Machine-learning estimates for materials that may not exist.

Compound & Space group & System & Method & Remark & Result \\
\hline
PdHgAg2Ni4Zn2 (10-11) & R-3m, No. 166 & - & ML-r2SCAN & - & WF 4.4 eV \\
Nb–AlAs(001) interface & - & - & ML-r2SCAN & - & interface energy E_int 0.5 J/m2 \\
amorphous 47.5Y2O3-22Bi2O3-30.5HfO2 (mol%) & - & - & ML-r2SCAN with HSE06's shift & a learned potential made the glass; this method failed a lab check & estimated optical band gap E_g from the Tauc plot 3.7 eV \\
Re(0001) on SiO2(101) (α-cristobalite structure) & - & - & ML-r2SCAN+rVV10 with HSE06 band edges & - & Φ_Bn 3.7 eV \\
interface of GaAs with InxAl1−xP (x = 0.0625), coherently strained to (110)-oriented InP & - & - & ML-HSE06 + SOC & this method failed a lab check & conduction-band edge of In0.0625Al0.9375P above that of GaAs 0.3 eV \\
largely disordered Ag3Bi in contact with amorphous HfSiO4, interfacial oxygen 7 nm⁻² & - & - & ML-r2SCAN & a learned potential made the glass & rigid work of separation 2.0 J/m2 \\
ordered MgBr0.5Cl1.5 & R-3m, No. 166 & oxygen dopant on a bromine site & ML-HSE06 & further charges may be stable & ε(+/0) − E_v 1.0 eV \\
amorphous 70.1SiO2-22.1Al2O3-7.8Y2O3 (mol%) & - & - & an ML model of a learned potential & - & mass per unit volume 2.7 g/cm³ \\
TaIr2 & I4/mmm & (103) surface & ML-r2SCAN+rVV10 & - & surface energy per unit area 3.0 J/m2 \\
BaP3 & C2/m, No. 12 & silicon dopant on a phosphorus site & ML-r2SCAN+rVV10 with HSE06 band edges & further charges may be stable & ε(0/−) − E_v 0.4 eV \\
Fe(110) in contact with molybdenum disilicide-structured WSi2(001) & - & - & ML-r2SCAN+rVV10 & this method failed a lab check & work of separation W_sep 4.3 J/m2 \\
Hg5Pu2CaF19 & Fmm2, No. 42 & - & ML-HSE06 & - & estimated band gap 0.2 eV \\
SnCa3Te4 & Cmmm, No. 65 & zirconium dopant on a calcium site & an ML model of the study of a defect (r2SCAN, against HSE06's band edges) & further charges may be stable & formation energy of the defect with the Fermi level at mid-gap, under growth conditions that favour it 0.8 eV \\
SrSi6N8(010)/Ge(110) & - & - & ML-r2SCAN+rVV10 with HSE06 band edges & - & valence-band edge of SrSi6N8 above that of Ge -2.2 eV \\
GaCaF5 & C2/c, No. 15 & - & ML-r2SCAN+U & - & modulus of rigidity 34 GPa \\
amorphous 31.7Al2O3-59.2SiO2-9.2La2O3 (mol%) & - & - & ML-r2SCAN+rVV10 & a learned potential made the glass & elastic modulus (E) 90 GPa \\
Ir8Rh (110) & I4/mmm, No. 139 & - & ML-r2SCAN & - & surface energy per unit area 2.9 J/m2 \\
ScAg3Sn & Cmcm & (001) surface & ML-r2SCAN & - & WF 4.2 eV \\
YAu–CdTe(110) interface & - & - & ML-r2SCAN with HSE06 band edges & this method failed a lab check & Φ_Bn -0.1 eV \\
amorphous Si93Sc7 oxynitride with 30% N & - & - & ML-r2SCAN & a learned potential made the glass & estimated gap with tail states 3.3 eV \\
monolayer BiOI on TaS2 & - & - & ML-r2SCAN+rVV10 with HSE06 band edges & this method failed a lab check & Φ_Bn 1.2 eV \\
Pt5Y3 & Cmcm, No. 63 & - & ML-r2SCAN & - & modulus of rigidity 36 GPa \\
Os(0001) in contact with fluorite-structured SrF2(111) & - & - & ML-r2SCAN+rVV10 with HSE06 band edges & - & Φ_Bn 3.8 eV \\
Mg2Ge2AsP3 (100) & C2, No. 5 & from the bulk band edges & ML-r2SCAN & - & ionization energy 5.6 eV \\
Au6Pt3InHfHo & Pmmn, No. 59 & - & ML-r2SCAN & - & Drude plasma frequency 4.4 eV \\
SrNb2O6 & C2/m & - & ML-r2SCAN & - & incompressibility 96 GPa \\
TaZr in contact with amorphous ZrO2 & - & - & ML-r2SCAN & a learned potential made the glass; this method failed a lab check & effective work function (EWF) 3.8 eV \\
Rh2Sn–β-Ga2O3(-201) interface & - & - & ML-r2SCAN with HSE06 band edges & this method failed a lab check & Φ_Bn 0.8 eV \\
P-3m1 Sm2O2Se(01-11) on P4/nmm PrSF(001) & - & - & ML-r2SCAN+rVV10 with HSE06 band edges & 4f levels left out & valence-band edge of Sm2O2Se above that of PrSF 0.6 eV \\
Mo2CuSrO8 (01-12) & P-3m1, No. 164 & from the bulk band edges & ML-r2SCAN & - & ionization energy 7.2 eV \\
silver aluminium selenide (110) & I-42d, No. 122 & from the bulk band edges & ML-r2SCAN & - & ionization energy 6.0 eV \\
NpAg2Sr2S5 & C2/m, No. 12 & - & ML-r2SCAN & - & incompressibility 51 GPa \\